Machine-learning estimates, not calculations

Task: estimate the ML-HSE06 result for a single P atom replacing Al and Ge at a site normally held by Al on neighbouring sites in θ-Al2O3 (remark: shallow levels aren't counted).
Answer: ε(-1/-3) above the valence band maximum 6.09 eV

Task: estimate the estimated HSE06 result for Ti on Al's site next to W on Al's site in wurtzite AlN.
Answer: binding energy of the neutral pair 0.62 eV

Task: estimate the ML-HSE06 result for Re on Zr's site next to S on O's site in monoclinic ZrO2 (space group P21/c).
Answer: binding energy (positive if they attract) (Re_Zr(-1) + S_O(0) → Re_Zr–S_O(-1)) 0.81 eV

Q: What does surrogate HSE06 give for a nearest-neighbor pair of a Cr interstitial and Ba in place of one Hf atom in HfO2 (space group Pca21) (remark: shallow levels aren't counted)?
A: The -3/-4 level relative to the VBM is 5.68 eV.

Task: estimate the ML-estimated HSE06 result for Sc on Hf's site next to a vacancy of Zr in HfZrO4 (space group Pc) (an ordered alloy).
Answer: binding energy (positive if they attract) (Sc_Hf(-1) + v_Zr(-4) → Sc_Hf–v_Zr(-5)) -0.48 eV

Task: estimate the surrogate HSE06 result for one I atom in place of a host O atom as a nearest neighbour of a single C atom replacing Ti in anatase TiO2 (space group I41/amd).
Answer: equilibrium binding energy at the host's own trapped hole's level 1.79 eV

Task: estimate the ML-estimated r2SCAN result for interstitial Mo atoms [0] in Si2N2O (orthorhombic).
Answer: diffusion barrier 0.55 eV

Q: What does ML-HSE06 give for a single Ta atom replacing Mo with Ca on the Mo sublattice as its nearest neighbour in bulk 2H-MoS2 (remark: shallow levels aren't counted)?
A: The ε(-2/-3) above the valence band maximum is 1.16 eV.

Task: estimate the ML-predicted HSE06 result for the nearest-neighbour configuration of substitutional Al on the Si site and one Mn atom in place of a host Si atom in β-Si3N4.
Answer: binding energy for all-neutral constituents 1.35 eV

Task: estimate the estimated HSE06 result for Be substituting for Si directly beside substitutional Ta on the Si site in Si-I.
Answer: binding energy for E_F pinned at mid-gap 1.21 eV

Task: estimate the surrogate r2SCAN result for vacancy-mediated As diffusion in ZnSe (space group F-43m) (zinc-blende, on Se's site, paired with a vacancy of Se, charge +1).
Answer: hopping barrier for long-range diffusion 1.62 eV

Q: What does ML-predicted r2SCAN give for Sr(i)(+2) in Y2O3 (space group Ia-3) (bixbyite)?
A: The migration barrier is 1.82 eV.